Machine-learning estimates, not calculations

formula & system & theory & result \\
\hline
monoclinic HfO2 & single Se atom replacing O and substitutional F on the O site on neighbouring sites & ML-HSE06 & defect-pair binding energy for F_O(+1) + Se_O(0) → F_O–Se_O(+1) 0.3 eV \\
silicon & substitutional Mg on the Si site and the Ca_Si substitutional defect side by side & surrogate HSE06 & binding energy of the -2 complex 1.42 eV \\